Machine-learning estimates, not calculations

According to ML-predicted r2SCAN+rVV10, Fm-3m Ir(110) on R-3m RbSmO2(10-14) (remark: this method failed a lab check: work of separation) has an ideal work of separation of 1.63 J/m2.
At the ML-predicted r2SCAN+rVV10 level, a CoSi2(110)/Sb(0001) stack shows an ideal work of separation of 1.21 J/m2.
According to ML-predicted r2SCAN+rVV10, Ta(110) on PtCoO2(01−12) (delafossite structure) (remark: this method has passed no lab check, and failed one on pairs that react) has an ideal work of separation of 4.24 J/m2.
According to ML-predicted r2SCAN+rVV10, Pm-3m NdCd(110) on P63/mmc NiSb(10-11) has an ideal work of separation of 2.61 J/m2.